Estimated by a model fitted to DFT

With surrogate HSE06, we obtain for the 1NN complex of Pd at a site normally held by Si with As occupying one Si site in 4H-SiC (remark: shallow levels aren't counted) a transition level for +1/0 relative to the VBM of 0.74 eV.
With surrogate HSE06, we obtain for the nearest-neighbour pair of substitutional C on the Al site and one Zr atom in place of a host Al atom in wurtzite AlN (remark: shallow levels aren't counted) a +2/+1 level, VBM-referenced of 3.22 eV.
With ML-HSE06, we obtain for the P_Al-Ti_Al complex in θ-Al2O3 (remark: shallow levels aren't counted) a transition level above valence band (0/-1) of 5.61 eV.
Calculations on Sc on the C site beside a S atom occupying a C site in C in Fd-3m with surrogate HSE06 (remark: shallow levels aren't counted) yield a 0/-1 level relative to the VBM of 4.42 eV.
With estimated HSE06, we obtain for S on P's site next to interstitial C in zinc-blende GaP in F-43m (remark: shallow levels aren't counted) a +1/0 level relative to the VBM of 0.94 eV.
With estimated HSE06, we obtain for a complex of a Cl atom at an interstitial site and interstitial Cu in anatase (TiO2) (remark: shallow levels aren't counted) a location of ε(+1/0) above the valence band edge of 3.15 eV.
Calculations on a complex of bromine substituting for oxygen and a Mg_Hf substitution in monoclinic HfO2 with ML-estimated HSE06 (remark: shallow levels aren't counted) yield a +3/+1 thermodynamic level (from VBM) of 0.72 eV.
With ML-HSE06, we obtain for Nb on the Zr sublattice adjacent to Sb occupying one Zr site in monoclinic ZrO2 (remark: shallow levels aren't counted) an energy of the +2/0 transition above the valence band top of 3.38 eV.
Calculations on a single C atom replacing O paired with Fe at a site normally held by Sn at nearest-neighbour distance in rutile SnO2 with estimated HSE06 (remark: shallow levels aren't counted) yield a transition level above valence band (+4/+2) of 1.47 eV.
Calculations on the F_i-Fe_i pair in Si-I with ML-predicted HSE06 (remark: shallow levels aren't counted) yield a ε(+2/+1) − E_V of 0.1 eV.
Calculations on the Ga monovacancy and Na at a site normally held by Ga side by side in zinc-blende GaSb with ML-HSE06 (remark: shallow levels aren't counted) yield a ε(-2/-3) above the valence band maximum of 0.48 eV.
With surrogate HSE06, we obtain for a nearest-neighbor pair of yttrium in place of one boron atom and yttrium replacing a boron atom in bulk hexagonal BN (remark: shallow levels aren't counted) an energy of the 0/-1 transition above the valence band top of 4.95 eV.
With ML-estimated HSE06, we obtain for the Cr interstitial in the first coordination shell of As occupying one N site in hexagonal GaN (remark: shallow levels aren't counted) a transition level above valence band (+3/+2) of 0.67 eV.
Calculations on interstitial F as a nearest neighbour of the O_i defect in β-Ga2O3 with estimated HSE06 (remark: shallow levels aren't counted) yield a E(+1/0) − E_VBM of 0.98 eV.
With ML-estimated HSE06, we obtain for the K_B-Na_B pair in c-BAs (remark: shallow levels aren't counted) a E(-2/-3) − E_VBM of 1.78 eV.
With ML-estimated HSE06, we obtain for Al at a site normally held by Ti with the Sn-on-Ti substitution as its nearest neighbour in tetragonal SrTiO3 (remark: shallow levels aren't counted) an energy of the +1/-1 transition above the valence band top of 0.43 eV.
With ML-predicted HSE06, we obtain for the Sc_Hf-Hf_i pair in HfZrO4 in Pc (an ordered alloy) (remark: shallow levels aren't counted) a thermodynamic +3/+2 level above the valence band of 4.03 eV.
With ML-predicted HSE06, we obtain for Nb at an Y site beside In at an Y site in bixbyite Y2O3 (remark: shallow levels aren't counted) a transition level above valence band (-1/-2) of 5.25 eV.
With surrogate HSE06, we obtain for silicon substituting for zinc beside lithium in place of one zinc atom in zinc-blende ZnSe (remark: shallow levels aren't counted) a +1/-1 level, VBM-referenced of 2.36 eV.
Calculations on La on Hf's site next to Ta on Hf's site in HfSiO4 in I41/amd with ML-HSE06 (remark: shallow levels aren't counted) yield a ε(-1/-2) referenced to the valence band edge of 6.08 eV.
With ML-HSE06, we obtain for the nearest-neighbour pair of Mg on the Mo sublattice and a single Na atom replacing Mo in 2H-MoS2 in P63/mmc (remark: shallow levels aren't counted) an energy of the -2/-3 transition above the valence band top of 1.17 eV.
Calculations on F on S's site next to interstitial N in zinc-blende ZnS with surrogate HSE06 (remark: shallow levels aren't counted) yield a thermodynamic +1/0 level above the valence band of 0.53 eV.
Calculations on the C_La-Mo_La pair in hexagonal La2O3 with surrogate HSE06 (remark: shallow levels aren't counted) yield a (+2/0) level measured from the valence band maximum of 3.82 eV.
Calculations on a defect pair of a copper substitutional on zinc and the vanadium interstitial in ZnO with surrogate HSE06 (remark: shallow levels aren't counted) yield a (2+/3+) triple donor level above the valence band of 0.8 eV.